BaMgO12Pd2Pt4 (space group No. 65) by ML-r2SCAN meta-GGA -> bulk elastic modulus 195 GPa
Al3As2BaO11P (space group No. 146) by ML-r2SCAN meta-GGA -> bulk elastic modulus 56 GPa
intermetallic Ca5Mn2Pd2Au6 (space group No. 1) by ML-r2SCAN meta-GGA -> bulk elastic modulus 71 GPa
intermetallic K2Zn2GaBi3 (space group No. 63) by ML-r²SCAN+rVV10 -> bulk elastic modulus 27.8 GPa
intermetallic Sr2In5Ga3 (space group No. 218) by ML-r2SCAN meta-GGA -> bulk elastic modulus 44.9 GPa
Mn2Pt9As (space group P4/mmm) by ML-r2SCAN meta-GGA -> bulk elastic modulus 224 GPa
RbCa2Y5Sc4Te8Se4 (space group P4/nmm) by ML-r²SCAN+rVV10 -> bulk elastic modulus 51.2 GPa
iron nickel carbide FeNi2C (space group No. 62) by ML-r2SCAN meta-GGA -> bulk elastic modulus 219 GPa